Surrogate-model predictions for known or invented materials (not simulated directly)

Formula  Symmetry  Method  rms Fermi velocity ⟨v_F²⟩^(1/2) [×10⁵ m/s]
CaSi23  Pm-3n  ML-r2SCAN  3.14
Ba8Pt3Al  Cmmm  ML-r2SCAN+rVV10  2.83
Zr2CuGe2  C2/m  ML-r2SCAN  4.07
Sr2Pd2Ir  P-3  ML-r2SCAN  3.36
Ca6AgAl2  Immm  ML-r2SCAN  2.68
Ag4PdGa3  Immm  ML-r2SCAN  9.6
Hf2Ag2GeSiAs2  P-4m2  ML-r2SCAN  7.25
BaSiZr3  Imma  ML-r2SCAN  2.53
Ca2MnNiN  P4/mmm  ML-r2SCAN  3.49
ZrTeS  P4/mbm  ML-r2SCAN+rVV10  2.62
HfMnCN  R3m  ML-r2SCAN  3.78
Rh3PtAu4  P4/mmm  ML-r2SCAN  4.02